Estimates, from a fitted model

# ML-estimated highest phonon frequency [cm-1]; ML-estimated room-temperature thermal conductivity [W/(m K)]; ML-estimated coefficient of linear thermal expansion [10⁻⁶/K]
Ho3PH14: 1993 3.23 17
CoLi0.4O1.8F0.2: 756 5.4 14
Nd2InSi1.96Fe0.04: 330 11.3 13
Cs4CdAs2: 248 0.62 31
Ba3MnCoO6 (barium manganese cobalt oxide): 632 1.22 13
AgPt2I (silver platinum iodide): 179 14.6 15
NaVCoO4: 873 2.65 15
Cs2NaFe(BHg)6: 849 4.96 21
Sb2Te1.5977Se0.25S1.1363I0.005: 235 0.63 17
NaCa2IO2: 461 2.38 22
KNaO (potassium sodium oxide): 314 2.67 29
Co-In compound CoIn: 225 25.4 14
Cs2SnBr3Cl3 (Fm-3m): 287 0.58 40
K2MnC4N4 (Fd-3m): 2052 2.04 21
Pr0.9Fe4Sb11.4Ge0.6: 254 1.56 14
K3PO8: 1024 1.23 39